Machine-learning estimates, not calculations

Formula & Theory & Work of separation [J m-2] \\
\hline
TiAl(001) deposited on CaTi₂O₄(010) & ML-predicted r²SCAN+rVV10 & 3.63 \\
cubic HfO₂(110) deposited on BaBiO₃(10-1) & ML-predicted r²SCAN+rVV10 & 2.04 \\
NbIr(101) deposited on CrB(010) & ML-predicted r²SCAN+rVV10 & 5.23 \\
HfGe₂(010) deposited on NiSi₂(110) & ML-predicted r²SCAN+rVV10 & 2.7 \\
LaCuO₃(11-20) deposited on TmTl(110) & ML-predicted r²SCAN+rVV10 & 4.64 \\
Al(111) deposited on MoB₂(10-11) & ML-predicted r²SCAN+rVV10 & 3.51 \\
CuSe₂(010) deposited on Ni₂B(110) & ML-predicted r²SCAN+rVV10 & 2.43 \\
V₃Sn(100) deposited on PtSi(100) & ML-predicted r²SCAN+rVV10 & 3.44 \\